Estimates, from a fitted model

For each compound: ML-estimated direct band-gap energy [eV]; ML-estimated bulk modulus B [GPa]
Ge0.1Sn0.9Se: 0.93 34.4
GeS0.2Se0.8: 1.26 37.4
Mn2Mo2O7: 2.19 93
Cu3AsO4: 1.27 87
Li0.16Na0.04CdP2: 1.95 55
ScCeS3: 1.36 85
Ga1.82Fe0.18O3: 4.16 198
FeOsClSeF7: 2.23 23.3
SrErCuSe2.4O0.6: 2.41 62
ZnTmSrSe3: 2.76 47.2
Pr0.96Nd0.04N: 1.05 135
Cs1.98K0.02AgBiBr6 (Fm-3m): 2.54 23.8
SbNO: 3.03 27.8
RuYO3: 0.85 189
Mo2YRbSe2S4: 1.44 34.2
Ca3Te2Cl2: 3.69 35.5
SrSe1.2O0.8H2 (Pnma): 3.72 25.8
Cd0.5Sr0.5Ti0.995Mn0.005O3 (P4mm): 3.81 155
Li0.33Ag0.67InSe2 (I-42d): 1.54 42.6
MoHo2BaO7: 3.43 110
potassium thioarsenate: 3.35 18.6
MoSnAg6Se8: 1.23 37.5
Cs2AgBiBr4.98I1.02: 2.49 22.0
InKO2: 4.38 98
CoK4Cl6: 4.14 19.2
Ba0.05Sr0.95TiO3: 3.70 169